Rough figures, taken from calculations and perturbed at random.

The table lists the approximate HSE06 + spin-orbit coupling valence-band offset (In$_{0.1875}$Al$_{0.375}$Ga$_{0.4375}$As minus InP) for the interface of In$_{0.1875}$Al$_{0.375}$Ga$_{0.4375}$As with indium phosphide, pseudomorphic on InP(001) as 0.33 eV.
The approximate HSE06 hybrid DFT result for the E$_m$ along [1 0 0] of F migration by the interstitial mechanism in HfO2 (Pca21, polar orthorhombic, charge -1) is about 1.27 eV.
As for a cubic ruthenium monosilicide (110)/monoclinic magnesium metavanadate (001) junction, the conduction-band offset (RuSi minus MgV$_2$O$_6$) with approximate r²SCAN+rVV10 with HSE06 band edges comes out at -0.3 eV.
With exchange and correlation described by approximate r2SCAN meta-GGA, the site-energy difference ΔE (Al$_{0.5}$Ga$_{0.5}$As interior − GaAs interior) for a substitutional Sn impurity (Al or Ga site) at the Al$_{0.5}$Ga$_{0.5}$As/GaAs(001) interface (sheet concentration of 1.56×10¹⁴ atoms/cm²) is about -0.1 eV.
Within the approximate r²SCAN+rVV10 with HSE06 band edges approximation, the conduction-band offset (MoTeS minus PtSSe) for MoTeS/PtSSe bilayer takes the value about -0.91 eV.
If approximate r²SCAN with hybrid band edges is used for the a-Ca$_{0.7}$Ti$_{0.3}$O$_{1.3}$/gallium nitride interface (remark: a learned potential made the glass; this method failed a lab check: barrier for electrons), the resulting CBO (Ca$_{0.7}$Ti$_{0.3}$O$_{1.3}$ relative to GaN) is 1.91 eV.
Property: charge-state transition level (+/-) referenced to the VBM; system: Sn$_{Hf}$-Li$_{i}$ in monoclinic HfO$_2$; approximate PBE0 value: 4.4 eV.
Method: approximate HSE06 hybrid DFT; property: complex binding energy for neutral defects (positive if bound); structure: B$_{Al}$-V$_{N}$ in wurtzite AlN (P6$_3$mc) (remark: B_Al–v_N can rearrange into a lower defect); value: about 0.7 eV.
With exchange and correlation described by approximate HSE06 hybrid DFT, the complex binding energy for neutral defects (positive if bound) for As$_{Si}$-P$_{Si}$ in zinc-blende GeSi (F$\bar{4}$3m, modeled as an ordered alloy) (remark: As_Si–P_Si(+1) can rearrange into a lower defect; As_Si–P_Si can rearrange into a lower defect; P_Si(+1) can rearrange into a lower defect) is 0.12 eV.
Applied to Sc$_{Hf}$-Y$_{Zr}$ in HfO$_4$Zr (Pc, modeled as an ordered alloy), approximate r2SCAN meta-GGA gives the metastable charge-state transition level (-/2-) referenced to the VBM as 0.2 eV.
The complex binding energy for neutral defects (positive if bound) for Al$_{Ti}$-Mg$_{Ti}$ in tetragonal O$_3$SrTi (I4/mcm) (remark: sensitive to the host's soft mode; the perfect host can distort, which the reference lacks; the host may rearrange around Al_Ti–Mg_Ti(0); the host may rearrange around Mg_Ti(0)), according to approximate HSE06 hybrid DFT, is 0.15 eV.
With approximate r²SCAN+rVV10 with HSE06 band edges, the valence-band offset (SrIn$_2$P$_2$ minus SrMg$_2$N$_2$) for P63/mmc SrIn2P2(0001) on P-3m1 SrMg2N2(0001) is 1.0 eV.
Evaluating the energy with respect to the main interfacial site when replacing arsenic in the first atomic layer of In$_{0.5}$Ga$_{0.5}$As for Bi_As at the In$_{0.5}$Al$_{0.5}$As/In$_{0.5}$Ga$_{0.5}$As(001) interface (sheet concentration of 1.44×10¹⁴ atoms/cm²) with approximate HSE06 hybrid DFT gives about 0.05 eV.
